Values estimated by a neural network (not calculations):

## MgN2SnVW (#5)
ML-r2SCAN results
largest gap in the phonon spectrum: 107 cm^-1

## GdTa4O12 (Pm)
ML-r2SCAN results
E_ZPE: 65.6 meV/atom

## BiFNiO2 (#129)
ML-r2SCAN+rVV10 results
ab-plane hole mass: 1.21 m_e

## Cu2MgTiO4 (C2/c), V on Mg's site, in the growth that favours it most
ML-r2SCAN with HSE06 band edges results
remark: further charges may be stable
formation energy in the +2 charge state with the Fermi level at the valence band maximum: -0.62 eV